Estimated by a model fitted to DFT

According to ML-estimated r2SCAN+rVV10, SrPd2(110) [Fd-3m] on RbNdO2(10-14) [R-3m] (remark: this method failed a lab check: work of separation) has a work of separation of 1.04 J/m².
At the ML-estimated r2SCAN+rVV10 level, trimolybdenum silicide (100) [Pm-3n] on Zr2InN(10-10) [P63/mmc] shows a work of separation of 2.58 J/m².
At the ML-estimated r2SCAN+rVV10 level, nickel monoaluminide (110) deposited on Mg-terminated cubic perovskite-type potassium magnesium fluoride (001) (remark: this method failed a lab check: a work of adhesion's change between two substrates) shows a work of separation of 0.6 J/m².
At the ML-estimated r2SCAN+rVV10 level, trinickel boride (001) [Pnma] on cadmium oxide (100) [Fm-3m] (remark: this method failed a lab check: work of separation) shows a work of separation of 2.68 J/m².
According to ML-estimated r2SCAN+rVV10, gallium nitride (10-10) [P63mc] on calcium chromate (100) [I41/amd] has a work of separation of 0.64 J/m².
At the ML-estimated r2SCAN+rVV10 level, magnesium diboride (10-11) [P6/mmm] on LaZn(111) [Pm-3m] shows a work of separation of 2.45 J/m².
According to ML-estimated r2SCAN+rVV10, dicobalt boride (101) [I4/mcm] on iridium(111) [Fm-3m] has a work of separation of 5.07 J/m².
According to ML-estimated r2SCAN+rVV10, LaCu2(10-11) [P6/mmm] on yttrium tetraboride (110) [P4/mbm] has a work of separation of 3.22 J/m².
According to ML-estimated r2SCAN+rVV10, indium monotelluride (100) [Fm-3m] on platinum silicide (011) [Pnma] has a work of separation of 1.08 J/m².
According to ML-estimated r2SCAN+rVV10, strontium titanate (100) [Pm-3m] on barium telluride (100) [Fm-3m] has a work of separation of 0.67 J/m².
At the ML-estimated r2SCAN+rVV10 level, zinc(0001) deposited on Al-terminated 312 MAX-type titanium aluminum carbide 312 (0001) (remark: this method has passed no lab check, and failed one on pairs that react) shows a work of separation of 1.79 J/m².
At the ML-estimated r2SCAN+rVV10 level, scandium trialuminide (110) [Pm-3m] on lithium antimonide (110) [Fm-3m] (remark: this method failed a lab check: work of separation) shows a work of separation of 1.22 J/m².
According to ML-estimated r2SCAN+rVV10, rhenium(0001) deposited on Al-terminated 211 MAX-type Nb2AlC(0001) (remark: this method has passed no lab check, and failed one on pairs that react) has a work of separation of 4.44 J/m².
According to ML-estimated r2SCAN+rVV10, FeNi(101) [P4/mmm] on Ru2B3(10-10) [P63/mmc] has a work of separation of 4.68 J/m².
According to ML-estimated r2SCAN+rVV10, P-31m Ta2N(10-10) on R-3m KLuS2(10-14) (remark: this method failed a lab check: work of separation) has a work of separation of 1.23 J/m².
According to ML-estimated r2SCAN+rVV10, NbRh3(100) [Pm-3m] on hafnium triselenide (001) [P21/m] (remark: this method failed a lab check: work of separation) has a work of separation of 2.16 J/m².
At the ML-estimated r2SCAN+rVV10 level, P63/mmc NbSe2(0001) on I41/amd TaBO4(110) (remark: this method failed a lab check: work of separation) shows a work of separation of 0.25 J/m².
At the ML-estimated r2SCAN+rVV10 level, indium arsenide (110) [F-43m] on gadolinium aluminate (100) [Pnma] shows a work of separation of 0.52 J/m².
At the ML-estimated r2SCAN+rVV10 level, V3Ge(110) [Pm-3n] on zinc fluoride (110) [P42/mnm] (remark: this method failed a lab check: work of separation) shows a work of separation of 2 J/m².
According to ML-estimated r2SCAN+rVV10, ditantalum boride (001) [I4/mcm] on praseodymium oxybromide (001) [P4/nmm] (remark: this method failed a lab check: work of separation) has a work of separation of 0.81 J/m².
According to ML-estimated r2SCAN+rVV10, Fd-3m Bi2Ru2O7(110) on R-3m CdCN2(01-12) (remark: this method failed a lab check: work of separation) has a work of separation of 1.31 J/m².
According to ML-estimated r2SCAN+rVV10, CoGa(110) [Pm-3m] on tin telluride (110) [Fm-3m] (remark: this method failed a lab check: work of separation) has a work of separation of 0.99 J/m².
According to ML-estimated r2SCAN+rVV10, beryllium(0001) [P63/mmc] on iridium(100) [Fm-3m] has a work of separation of 5.52 J/m².
According to ML-estimated r2SCAN+rVV10, P63/mmc Co(0001) on I-42d AgGaS2(110) (remark: this method failed a lab check: work of separation) has a work of separation of 1.95 J/m².